Surrogate-model predictions

surrogate r²SCAN+rVV10 predicts that a film of body-centered cubic Na (110) on hexagonal TiB2 (10-11) has a work of separation of 1.32 J/m².
surrogate r²SCAN+rVV10 predicts that a film of monoclinic CoGe (001) on hexagonal Ti2GaC (0001) has a work of separation of 4.34 J/m².
surrogate r²SCAN+rVV10 predicts that a film of cubic LiZn (100) on cubic TiN (100) has a work of separation of 2.03 J/m².
surrogate r²SCAN+rVV10 predicts that a film of CsCl-type ErMg (110) on trigonal TiTe2 (0001) has a work of separation of 1.71 J/m².
surrogate r²SCAN+rVV10 predicts that Pnma CoB(110) on P63/mmc Cd(0001) has a work of separation of 2.09 J/m².
surrogate r²SCAN+rVV10 gives a film of cubic NbC (100) on tetragonal PbTiO3 (100) (remark: this method failed a lab check: work of separation) a work of separation of 1.38 J/m².
surrogate r²SCAN+rVV10 gives a film of hcp Er (10-11) on cubic HfO2 (111) (remark: this method failed a lab check: work of separation) a work of separation of 2.15 J/m².
surrogate r²SCAN+rVV10 predicts that Fm-3m Co2MnSn(100) on P42/mnm FeGa3(101) (remark: this method failed a lab check: work of separation) has a work of separation of 3.6 J/m².
surrogate r²SCAN+rVV10 predicts that a film of orthorhombic Nb5B6 (010) on orthorhombic Cu3Sn (100) has a work of separation of 3.44 J/m².
surrogate r²SCAN+rVV10 gives a film of tetragonal Co2B (101) on orthorhombic PtGe2 (101) a work of separation of 2.92 J/m².
surrogate r²SCAN+rVV10 gives a film of face-centered cubic Rh (100) on tetragonal InGaAs2 (100) [zincblende (110)] (remark: this method failed a lab check: work of separation) a work of separation of 3.23 J/m².
surrogate r²SCAN+rVV10 predicts that a film of orthorhombic Cu3Ge (100) on orthorhombic KCuO2 (010) (remark: this method failed a lab check: work of separation) has a work of separation of 0.32 J/m².
surrogate r²SCAN+rVV10 gives a film of cubic ScS (100) on hexagonal Ti (10-10) a work of separation of 2.23 J/m².
surrogate r²SCAN+rVV10 gives a film of hexagonal Co (10-11) on tetragonal Sn (101) a work of separation of 2.87 J/m².
surrogate r²SCAN+rVV10 predicts that a film of tetragonal Sr2Nb5O9 (001) on face-centered cubic Pd (100) has a work of separation of 2.05 J/m².
surrogate r²SCAN+rVV10 predicts that a film of cubic Mg2Ge (110) on orthorhombic CaTiO3 (100) has a work of separation of 1.24 J/m².
surrogate r²SCAN+rVV10 predicts that a film of ε-Cu15Si4 (110) on cubic BaSe (100) (remark: this method failed a lab check: work of separation) has a work of separation of 1.27 J/m².
surrogate r²SCAN+rVV10 predicts that a film of tetragonal FePt (001) on tetragonal Zr3Te (110) has a work of separation of 5.07 J/m².
surrogate r²SCAN+rVV10 gives Fm-3m Cu(100) on I23 Bi12SiO20(100) (remark: this method failed a lab check: work of separation) a work of separation of 1.21 J/m².
surrogate r²SCAN+rVV10 predicts that Im-3m Na(110) on R-3m NaInS2(10-11) (remark: this method failed a lab check: work of separation) has a work of separation of 0.74 J/m².
surrogate r²SCAN+rVV10 gives P4/mmm MnAl(001) on Im-3 IrAs3(100) (remark: this method failed a lab check: work of separation) a work of separation of 2.92 J/m².
surrogate r²SCAN+rVV10 predicts that a film of orthorhombic Bi2SiO5 (100) on orthorhombic PrScO3 (100) has a work of separation of 1.95 J/m².
surrogate r²SCAN+rVV10 gives a film of TiAl3-type NbGa3 (112) on monoclinic Cu2SiS3 (010) (remark: this method failed a lab check: work of separation) a work of separation of 1.33 J/m².
surrogate r²SCAN+rVV10 gives a film of hexagonal SrAgP (10-12) on hexagonal LaSeF (10-12) a work of separation of 1.58 J/m².